Machine-learning estimates, not calculations

Cmcm NbB(010) on I41md NbAs(001) by surrogate r2SCAN+rVV10 -> interfacial work of separation 4.31 J/m^2